## Hg0.0625Zn0.9375Se0.75Te0.25/GaAs0.1875P0.1875Sb0.625 heterojunction (substrate: GaAs(001))
ML-HSE06 with spin–orbit coupling results
remark: this method failed a lab check
ΔEv (Hg0.0625Zn0.9375Se0.75Te0.25 relative to GaAs0.1875P0.1875Sb0.625): -1.1 eV

## SiGe (Ge content 65.625%)/MgS heterojunction (substrate: Si0.5Ge0.5(001))
ML-HSE06 with spin–orbit coupling results
remark: this method failed a lab check
ΔEv (Si0.34375Ge0.65625 relative to MgS): 2.5 eV

## HgCdS (Hg content 43.75%)/Hg0.3125Zn0.25Cd0.4375S heterojunction (substrate: GaAs0.375Sb0.625(001))
ML-HSE06 with spin–orbit coupling results
remark: this method failed a lab check
ΔEv (Hg0.4375Cd0.5625S relative to Hg0.3125Zn0.25Cd0.4375S): 0.0 eV

## In0.25Ga0.75As0.375P0.625/InGaP (In content 56.25%) heterojunction (substrate: GaAs(001))
ML-HSE06 with spin–orbit coupling results
remark: this method failed a lab check
ΔEv (In0.25Ga0.75As0.375P0.625 relative to In0.5625Ga0.4375P): 0.2 eV

## AlAsSb (Sb content 6.25%)/GaAsP (P content 62.5%) heterojunction (substrate: AlP(001))
ML-HSE06 with spin–orbit coupling results
remark: this method failed a lab check
ΔEv (AlAs0.9375Sb0.0625 relative to GaAs0.375P0.625): 0.0 eV

## GaAs0.875P0.125/Al0.375Ga0.625As0.75P0.25 on GaAs(001)
ML-HSE06 with spin–orbit coupling results
remark: this method failed a lab check
ΔEv (GaAs0.875P0.125 relative to Al0.375Ga0.625As0.75P0.25): 0.3 eV

## Cd0.125Mg0.875Se0.875Te0.125/ZnSe on AlSb(001)
ML-HSE06 with spin–orbit coupling results
remark: this method failed a lab check
ΔEv (Cd0.125Mg0.875Se0.875Te0.125 relative to ZnSe): -0.7 eV

## MgSSe (Se content 93.75%)/ZnMgSe (Zn content 62.5%) heterojunction (substrate: GaAs(001))
ML-HSE06 with spin–orbit coupling results
remark: this method failed a lab check
ΔEv (MgS0.0625Se0.9375 relative to Zn0.625Mg0.375Se): -0.5 eV

## In0.9375Ga0.0625As/Al0.875Ga0.125As on AlP0.8125Sb0.1875(001)
ML-HSE06 with spin–orbit coupling results
remark: this method failed a lab check
ΔEv (In0.9375Ga0.0625As relative to Al0.875Ga0.125As): 0.8 eV

## In0.75Al0.25As0.4375P0.5625/InAs0.8125Sb0.1875 on In0.375Al0.625As(001)
ML-HSE06 with spin–orbit coupling results
remark: this method failed a lab check
ΔEv (In0.75Al0.25As0.4375P0.5625 relative to InAs0.8125Sb0.1875): -0.8 eV

## GeSn (Sn content 6.25%)/Zn0.9375Cd0.0625S0.125Se0.875 heterojunction (substrate: GaAs0.9375Sb0.0625(001))
ML-HSE06 with spin–orbit coupling results
remark: this method failed a lab check
ΔEv (Ge0.9375Sn0.0625 relative to Zn0.9375Cd0.0625S0.125Se0.875): 1.6 eV

## Ge/InGaAs (In content 12.5%) heterojunction (substrate: In0.375Ga0.625As(001))
ML-HSE06 with spin–orbit coupling results
remark: this method failed a lab check
ΔEv (Ge relative to In0.125Ga0.875As): 0.5 eV

## In0.125Ga0.875As0.1875Sb0.8125/AlGaSb (Al content 6.25%) heterojunction (substrate: InAs0.5Sb0.5(001))
ML-HSE06 with spin–orbit coupling results
remark: this method failed a lab check
ΔEv (In0.125Ga0.875As0.1875Sb0.8125 relative to Al0.0625Ga0.9375Sb): 0.0 eV

## ZnSTe (Te content 37.5%)/InAlP (In content 50%) heterojunction (substrate: GaAs(110))
ML-HSE06 with spin–orbit coupling results
remark: this method failed a lab check
ΔEv (ZnS0.625Te0.375 relative to In0.5Al0.5P): 0.2 eV

## In0.6875Al0.3125As0.9375Sb0.0625/GaSb on GaSb(001)
ML-HSE06 with spin–orbit coupling results
remark: this method failed a lab check
ΔEv (In0.6875Al0.3125As0.9375Sb0.0625 relative to GaSb): -0.6 eV

## In0.6875Ga0.3125As0.4375P0.5625/In0.9375Al0.0625P on InP(001)
ML-HSE06 with spin–orbit coupling results
remark: this method failed a lab check
ΔEv (In0.6875Ga0.3125As0.4375P0.5625 relative to In0.9375Al0.0625P): 0.3 eV

## InP/In0.1875Al0.125Ga0.6875As on Ge(110)
ML-HSE06 with spin–orbit coupling results
remark: this method failed a lab check
ΔEv (InP relative to In0.1875Al0.125Ga0.6875As): -0.3 eV

## InGaP (In content 75%)/In0.1875Al0.625Ga0.1875As0.375Sb0.625 heterojunction (substrate: InP(001))
ML-HSE06 with spin–orbit coupling results
remark: this method failed a lab check
ΔEv (In0.75Ga0.25P relative to In0.1875Al0.625Ga0.1875As0.375Sb0.625): -0.7 eV

## GaAs/GaAs0.75P0.125Sb0.125 heterojunction (substrate: GaAs(001))
ML-HSE06 with spin–orbit coupling results
remark: this method failed a lab check
ΔEv (GaAs relative to GaAs0.75P0.125Sb0.125): -0.2 eV

## InGaAs (In content 87.5%)/Hg0.5Zn0.1875Cd0.3125Se heterojunction (substrate: InP(001))
ML-HSE06 with spin–orbit coupling results
remark: this method failed a lab check
ΔEv (In0.875Ga0.125As relative to Hg0.5Zn0.1875Cd0.3125Se): 0.5 eV

## Ge/SiGe (Ge content 28.125%) heterojunction (substrate: Si0.5Ge0.5(110))
ML-HSE06 with spin–orbit coupling results
remark: this method failed a lab check
ΔEv (Ge relative to Si0.71875Ge0.28125): 0.7 eV

## AlP/AlGaP (Al content 50%) heterojunction (substrate: AlAs0.1875P0.8125(110))
ML-HSE06 with spin–orbit coupling results
remark: this method failed a lab check
ΔEv (AlP relative to Al0.5Ga0.5P): -0.3 eV

## AlPSb (Sb content 56.25%)/GaSb heterojunction (substrate: InP(001))
ML-HSE06 with spin–orbit coupling results
remark: this method failed a lab check
ΔEv (AlP0.4375Sb0.5625 relative to GaSb): -1.0 eV

## In0.3125Al0.3125Ga0.375As/ZnSe heterojunction (substrate: GaAs(110))
ML-HSE06 with spin–orbit coupling results
remark: this method failed a lab check
ΔEv (In0.3125Al0.3125Ga0.375As relative to ZnSe): 1.0 eV

## AlAsP (P content 18.75%)/InGaP (In content 31.25%) heterojunction (substrate: GaP(110))
ML-HSE06 with spin–orbit coupling results
remark: this method failed a lab check
ΔEv (AlAs0.8125P0.1875 relative to In0.3125Ga0.6875P): -0.1 eV

## SiGe (Ge content 87.5%)/SiGe (Ge content 15.625%) heterojunction (substrate: Ge(001))
ML-HSE06 with spin–orbit coupling results
remark: this method failed a lab check
ΔEv (Si0.125Ge0.875 relative to Si0.84375Ge0.15625): 0.4 eV

## In0.1875Ga0.8125As0.625Sb0.375/HgCdS (Hg content 12.5%) heterojunction (substrate: AlSb(001))
ML-HSE06 with spin–orbit coupling results
remark: this method failed a lab check
ΔEv (In0.1875Ga0.8125As0.625Sb0.375 relative to Hg0.125Cd0.875S): 1.4 eV

## In0.4375Ga0.5625As0.5P0.5/InAlAs (In content 31.25%) heterojunction (substrate: GaSb(001))
ML-HSE06 with spin–orbit coupling results
remark: this method failed a lab check
ΔEv (In0.4375Ga0.5625As0.5P0.5 relative to In0.3125Al0.6875As): 0.2 eV

## Hg0.3125Cd0.125Mg0.5625S0.4375Se0.5625/InAs heterojunction (substrate: InP(001))
ML-HSE06 with spin–orbit coupling results
remark: this method failed a lab check
ΔEv (Hg0.3125Cd0.125Mg0.5625S0.4375Se0.5625 relative to InAs): -1.3 eV

## InAlN (In content 6.25%)/AlGaN (Al content 31.25%) heterojunction (substrate: GaN(10−10))
ML-HSE06 with spin–orbit coupling results
remark: this method failed a lab check
ΔEv (In0.0625Al0.9375N relative to Al0.3125Ga0.6875N): -0.4 eV

## In0.625Al0.375As0.875P0.125/InP heterojunction (substrate: InP(001))
ML-HSE06 with spin–orbit coupling results
remark: this method failed a lab check
ΔEv (In0.625Al0.375As0.875P0.125 relative to InP): 0.2 eV

## AlGaAs (Al content 31.25%)/SiGe (Ge content 81.25%) heterojunction (substrate: Si0.71875Ge0.28125(001))
ML-HSE06 with spin–orbit coupling results
remark: this method failed a lab check
ΔEv (Al0.3125Ga0.6875As relative to Si0.1875Ge0.8125): -0.6 eV